Estimated by a model fitted to DFT

{"formula": "diamond", "case": "Co at a site normally held by C in the first coordination shell of As on the C sublattice", "xc": "ML-predicted HSE06", "charge-conserving binding energy for As_C(+1) + Co_C(0) → As_C–Co_C(+1) [eV]": -0.16}
{"formula": "hexagonal La2O3", "case": "C_La-Cl_O complex", "xc": "ML-HSE06", "binding energy (positive if they attract) (C_La(+1) + Cl_O(+1) → C_La–Cl_O(+2)) [eV]": 1.29}
{"formula": "monoclinic ZrO2", "case": "F_O-Mn_i pair", "xc": "ML-predicted HSE06", "remark": "shallow levels aren't counted", "transition level above valence band (+3/+2) [eV]": 2.49}
{"formula": "alpha-Al2O3", "sg": "R-3c", "case": "complex of a Sn_Al substitution and a chlorine interstitial", "xc": "ML-predicted HSE06", "fixed-charge binding energy for Sn_Al(+1) + Cl_i(+1) → Sn_Al–Cl_i(+2) [eV]": -0.22}
{"formula": "wurtzite AlN", "case": "As on Al's site next to Y on Al's site", "xc": "ML-estimated HSE06", "charge-neutral pair binding energy [eV]": 0.34}
{"formula": "rock-salt MgO", "case": "Ag on interstitial sites in the +2 charge state", "xc": "estimated r2SCAN", "migration barrier [eV]": 0.92}
{"formula": "beta-Ga2O3", "sg": "C2/m", "case": "Re substituting for Ga paired with a V_O vacancy", "xc": "ML-HSE06", "fixed-charge binding energy for Re_Ga(+2) + v_O(+2) → Re_Ga–v_O(+4) [eV]": -1.34}
{"formula": "alpha-quartz SiO2", "case": "N_O-Sc_Si complex", "xc": "ML-predicted HSE06", "binding energy for N_O(+1) + Sc_Si(+1) → N_O–Sc_Si(+2) [eV]": 2.99}